Estimated by a model fitted to DFT

Crystal	Theory	Remark	Work of separation W_sep [J/m^2]
Pt2Ge3 (100)/NaYS2 (10-11) junction	ML-predicted r²SCAN+rVV10	this method failed a lab check: work of separation	1.11
I4/mcm Pt3Ge(101) on P-3m1 BaMg2Bi2(0001)	ML-predicted r²SCAN+rVV10	this method failed a lab check: work of separation	1.89
Pt3Te4 (0001)/Ba3SnO (111) junction	ML-predicted r²SCAN+rVV10	-	1.35
LaNi2 (111)/VIr3 (111) junction	ML-predicted r²SCAN+rVV10	-	3.54
YSi (010)/Pt (100) junction	ML-predicted r²SCAN+rVV10	-	4.54
Ru2Si (010)/ZnSiN2 (010) junction	ML-predicted r²SCAN+rVV10	this method failed a lab check: work of separation	2.59
BiTi8O7 (010)/Zn (10-10) junction	ML-predicted r²SCAN+rVV10	-	1.31
Pnma Ir2Si(001) on P63/mmc Pt2B(0001)	ML-predicted r²SCAN+rVV10	-	3.6
Ag2O3 (010)/cubic ZnS (110) junction	ML-predicted r²SCAN+rVV10	-	2.22
Ca (111) on top of GaPO4 (01−12) (berlinite type)	ML-predicted r²SCAN+rVV10	this method failed a lab check: a work of adhesion's change between two substrates	2.49
Os (0001)/ScPt3 (111) junction	ML-predicted r²SCAN+rVV10	-	5.24
NiSi2 (111)/ZnF2 (100) junction	ML-predicted r²SCAN+rVV10	this method failed a lab check: work of separation	0.92
BaNb7O9 (001)/TaB2 (10-11) junction	ML-predicted r²SCAN+rVV10	-	1.33
ErSb (100)/ScPd3 (110) junction	ML-predicted r²SCAN+rVV10	-	2.42
NbSe2 (0001)/cubic CuI (110) junction	ML-predicted r²SCAN+rVV10	this method failed a lab check: work of separation	0.41
ScSi (010)/RuAl2 (001) junction	ML-predicted r²SCAN+rVV10	this method failed a lab check: work of separation	2.41
Au (111)/BaPdS2 (010) junction	ML-predicted r²SCAN+rVV10	this method failed a lab check: work of separation	0.86
Ca (001) on top of TiB (210) (FeB type)	ML-predicted r²SCAN+rVV10	this method has passed no lab check, and failed one on pairs that react	2.04
Li (100)/YPo (100) junction	ML-predicted r²SCAN+rVV10	-	0.57
V (100)/V3Sb (100) junction	ML-predicted r²SCAN+rVV10	-	4.44
I4/mmm In(110) on Pm-3m VRh3(100)	ML-predicted r²SCAN+rVV10	-	3.23
P63/mmc Mg(10-10) on P6/mmm ThIr5(11-21)	ML-predicted r²SCAN+rVV10	-	3.38
Co2Al9 (001)/Cr3C2 (001) junction	ML-predicted r²SCAN+rVV10	-	4.32
CaTi2O4 (001)/ScB12 (110) junction	ML-predicted r²SCAN+rVV10	-	2.48
Pm-3m ThRh3(110) on P63/mmc Ta2GaC(0001)	ML-predicted r²SCAN+rVV10	-	5.55
HfN (100)/trigonal SiO2 (10-10) junction	ML-predicted r²SCAN+rVV10	this method failed a lab check: work of separation	2.84
LaZn (100)/YPt2 (100) junction	ML-predicted r²SCAN+rVV10	-	3.09
δ-NbN (100)/Na3OCl (100) junction	ML-predicted r²SCAN+rVV10	this method failed a lab check: work of separation	1.84
MnPt (110)/Rh (100) junction	ML-predicted r²SCAN+rVV10	-	4.55
I4/mcm Mo2B(211) on P63/mmc SrIn2P2(0001)	ML-predicted r²SCAN+rVV10	this method failed a lab check: work of separation	2.31
Pa-3 PdSb2(111) on Fd-3m LuRh2(111)	ML-predicted r²SCAN+rVV10	-	3.25
P4/mmm PdHg(110) on F-43m GaAs(110)	ML-predicted r²SCAN+rVV10	this method failed a lab check: work of separation	1.05